Estimates for ideal, clean interfaces

| crystal | functional | remark | work of separation [J/m²] |
|---|---|---|---|
| PdTe(10-11) on an Al(110) substrate | estimated r2SCAN+rVV10 | - | 2.28 |
| P6/mmm ThIr5(0001) on R-3m Ba2PCl(0001) | estimated r2SCAN+rVV10 | this method failed a lab check: work of separation | 1.06 |